Surrogate-model predictions for materials that may not exist (not calculations):

We ran ML-r2SCAN+D3 on amorphous GeAsSbTeSe (atomic ratio Ge:As:Sb:Te:Se = 4:24:7:55:10) (remark: a learned potential made the glass) and found that its predicted electronic band gap ignoring tail states is 1.04 eV. We ran ML-r2SCAN+D3 on amorphous SiTeSe (atomic ratio Si:Te:Se = 19:69:12) (remark: a learned potential made the glass) and found that its predicted electronic band gap ignoring tail states is 1.17 eV. When amorphous Si$_{15.8}$La$_{11}$Al$_{9.9}$O$_{63.2}$ is calculated with ML-DFT-HSE06 (remark: a learned potential made the glass), the predicted E$_{g}$ (with band tails) is 5.67 eV. We ran ML-DFT-HSE06 on amorphous Si–Y–Al–O–N (27.9 at.% Si, 8.7 at.% Y, 1.1 at.% Al, 46.1 at.% O and 16.2 at.% N) (remark: a learned potential made the glass) and found that its predicted E$_{g}$ (with band tails) is 4.68 eV. When amorphous Mg$_{19.5}$Y$_{15.7}$Si$_{5.1}$Ti$_{2.1}$O$_{57.5}$ is calculated with ML-DFT-HSE06 (remark: a learned potential made the glass), the predicted E$_{g}$ (with band tails) is 4.79 eV. We ran ML-DFT-HSE06 on amorphous GaSiTeS (atomic ratio Ga:Si:Te:S = 19:12:9:60) (remark: a learned potential made the glass) and found that its predicted electronic band gap ignoring tail states is 2.35 eV. We ran ML-DFT-HSE06 on amorphous Si$_{15.7}$Al$_{14.7}$Ti$_{5.4}$O$_{64.2}$ (remark: a learned potential made the glass) and found that its predicted E$_{g}$ (with band tails) is 4.44 eV. We ran ML-r2SCAN+D3 on amorphous GeAsTe (atomic ratio Ge:As:Te = 27:8:65) (remark: a learned potential made the glass) and found that its predicted electronic band gap ignoring tail states is 0.94 eV. We ran ML-DFT-r2SCAN on amorphous Si$_{15.8}$Al$_{9.2}$Ta$_{6.5}$Y$_{2.7}$O$_{65.8}$ (remark: a learned potential made the glass) and found that its predicted E$_{g}$ (with band tails) is 3.96 eV. When amorphous AlSbSeS (atomic ratio Al:Sb:Se:S = 8:16:36:40) is calculated with ML-DFT-HSE06 (remark: a learned potential made the glass), the predicted electronic band gap ignoring tail states is 1.79 eV. When amorphous Y$_{13.1}$Ti$_{11.6}$Si$_{6.9}$Al$_{4.7}$O$_{63.7}$ is calculated with ML-DFT-HSE06 (remark: a learned potential made the glass), the predicted E$_{g}$ (with band tails) is 4.58 eV. When amorphous Sr–Si–Sc–O–N (28.3 at.% Sr, 11.8 at.% Si, 7.1 at.% Sc, 33.3 at.% O and 19.5 at.% N) is calculated with ML-DFT-HSE06 (remark: a learned potential made the glass), the predicted E$_{g}$ (with band tails) is 2.92 eV. When amorphous GaSbS (atomic ratio Ga:Sb:S = 31:11:58) is calculated with ML-r2SCAN+D3 (remark: a learned potential made the glass), the predicted electronic band gap ignoring tail states is 2.12 eV. We ran ML-DFT-HSE06 on amorphous Ga$_{37.6}$La$_{2.4}$O$_{60}$ (remark: a learned potential made the glass) and found that its predicted E$_{g}$ (with band tails) is 4.21 eV. When amorphous SiSbTeS (atomic ratio Si:Sb:Te:S = 10:11:39:40) is calculated with ML-r2SCAN+D3 (remark: a learned potential made the glass), the predicted electronic band gap ignoring tail states is 1.27 eV. When amorphous S50Mg42Sc8 oxynitride with 14% N is calculated with ML-DFT-r2SCAN (remark: a learned potential made the glass), the predicted E$_{g}$ (with band tails) is 3.44 eV. When amorphous GeSbSe (atomic ratio Ge:Sb:Se = 22:4:74) is calculated with ML-r2SCAN+D3 (remark: a learned potential made the glass), the predicted electronic band gap ignoring tail states is 1.72 eV. We ran ML-DFT-r2SCAN on amorphous Al–Si–Y–O–N (17.8 at.% Al, 17 at.% Si, 4.8 at.% Y, 45.3 at.% O and 15.1 at.% N) (remark: a learned potential made the glass) and found that its predicted E$_{g}$ (with band tails) is 3.55 eV. We ran ML-DFT-HSE06 on amorphous Se55Y24La21 oxide (remark: a learned potential made the glass) and found that its predicted E$_{g}$ (with band tails) is 4.68 eV. When amorphous Si$_{27}$Al$_{3.3}$Ta$_{3}$O$_{66.6}$ is calculated with ML-DFT-r2SCAN (remark: a learned potential made the glass), the predicted E$_{g}$ (with band tails) is 4.16 eV. We ran ML-DFT-HSE06 on amorphous Mg–Si–O–N (22.2 at.% Mg, 19.7 at.% Si, 51.1 at.% O and 7 at.% N) (remark: a learned potential made the glass) and found that its predicted E$_{g}$ (with band tails) is 4.51 eV. When amorphous SiAsSbSe (atomic ratio Si:As:Sb:Se = 11:6:18:65) is calculated with ML-r2SCAN+D3 (remark: a learned potential made the glass), the predicted electronic band gap ignoring tail states is 1.74 eV. When a-Ga0.41Sr0.39Al0.2O1.31 is calculated with ML-DFT-r2SCAN (remark: a learned potential made the glass), the predicted E$_{g}$ (with band tails) is 3.49 eV. When amorphous GeAsSbSe (atomic ratio Ge:As:Sb:Se = 23:28:41:8) is calculated with ML-DFT-HSE06 (remark: a learned potential made the glass), the predicted electronic band gap ignoring tail states is 1.33 eV.